Machine-learning estimates, not calculations

Compound; Theory; Remark; Work of separation [J/m²]
BeSe(110) (F4̄3m) on MgSiN₂(010) (Pna2₁); estimated r2SCAN+rVV10; -; 0.87
YPt₃(110) (Pm3̄m) on Na₂S₅(110) (Pnma); estimated r2SCAN+rVV10; this method failed a lab check: work of separation; 1.71
ZrS₂(0001) (P3̄m1) on ZrO₂(111) (Fm3̄m); estimated r2SCAN+rVV10; -; 0.45
W₂C(010) (Pbcn) on HfRu(110) (Pm3̄m); estimated r2SCAN+rVV10; -; 4.68
P42/mnm Ti2N(210) on P4/mbm V3B2(100); estimated r2SCAN+rVV10; -; 5.48
Ti₂GaN(0001) (P6₃/mmc) on NbGa₃(112) (I4/mmm); estimated r2SCAN+rVV10; -; 4.02
P4/mmm FePd(001) on Cmcm NbB(111); estimated r2SCAN+rVV10; -; 4.72
YSi₂(112̄0) (P6/mmm) on Ti₂AlN(0001) (P6₃/mmc); estimated r2SCAN+rVV10; -; 3.3
Zr₂Se(110) (Pnnm) on ZrO₂(100) (P4₂/nmc); estimated r2SCAN+rVV10; this method failed a lab check: work of separation; 2.34
TiRu(111) (Pm3̄m) on WC(112̄0) (P6̄m2); estimated r2SCAN+rVV10; -; 4.57
BaTe(100) (Fm3̄m) on K₂PtCl₄(001) (P4/mmm); estimated r2SCAN+rVV10; -; 0.18
GaP(110) (F4̄3m) on Gd₂Sn₂O₇(110) (Fd3̄m); estimated r2SCAN+rVV10; -; 0.88
ZrSi₂(001) (Cmcm) on SrAg₅(101̄0) (P6/mmm); estimated r2SCAN+rVV10; -; 1.8
TaIr₃(111) (Pm3̄m) on Mg₂Sn(110) (Fm3̄m); estimated r2SCAN+rVV10; this method failed a lab check: work of separation; 2.78
Cu₂CdSiTe₄(103) (I4̄2m) on KCuO₂(110) (Cmcm); estimated r2SCAN+rVV10; -; 0.4
WN(101̄0) (P6̄m2) on Au(100) (Fm3̄m); estimated r2SCAN+rVV10; -; 1.39
Fd-3m HfMo2(111) on C2/c ZnSiO3(100); estimated r2SCAN+rVV10; this method failed a lab check: work of separation; 3.55
TiRu(110) (Pm3̄m) on Ti₃InN(100) (Pm3̄m); estimated r2SCAN+rVV10; -; 4.04
Hf₃Al₃C₅(0001) (P6₃/mmc) on Na(100) (Im3̄m); estimated r2SCAN+rVV10; -; 0.95
Cmcm NbB(010) on P63/mmc Tc(10-11); estimated r2SCAN+rVV10; -; 5.2
V₅Si₃(110) (I4/mcm) on NaF(100) (Fm3̄m); estimated r2SCAN+rVV10; this method failed a lab check: work of separation; 0.97
TiN(100) (Fm3̄m) on Nb₂₁S₈(110) (I4/m); estimated r2SCAN+rVV10; -; 2.63
Im-3 CoSb3(110) on F-43m BP(110); estimated r2SCAN+rVV10; -; 1.77
Ni₃Si(100) (Pm3̄m) on FeNi₃(110) (Pm3̄m); estimated r2SCAN+rVV10; -; 4.58
P63/mmc Lu(10-11) on P42/mmc PtS(100); estimated r2SCAN+rVV10; this method failed a lab check: work of separation; 4.43
Nb₃Au(110) (Pm3̄n) on LuRh₂(110) (Fd3̄m); estimated r2SCAN+rVV10; -; 5.45
Ti₃AlC₂(0001) (P6₃/mmc) on Rb₂O(111) (Fm3̄m); estimated r2SCAN+rVV10; this method failed a lab check: work of separation; 0.36
AlF₃(011̄2) (R3̄c) on CaZn₂P₂(0001) (P3̄m1); estimated r2SCAN+rVV10; -; 0.4
Ti₃O(101̄1) (P3̄1c) on IrSi(101) (Pnma); estimated r2SCAN+rVV10; -; 4.4
La(001) bonded to MoC(101̄0) (tungsten carbide structure); estimated r2SCAN+rVV10; this method has passed no lab check, and failed one on pairs that react; 3.63
BaTiO₃(010) (Amm2) on BaHfN₂(001) (P4/nmm); estimated r2SCAN+rVV10; -; 0.7
Fm-3m HfC(100) on P42/mnm SnO2(100); estimated r2SCAN+rVV10; this method failed a lab check: work of separation; 1.78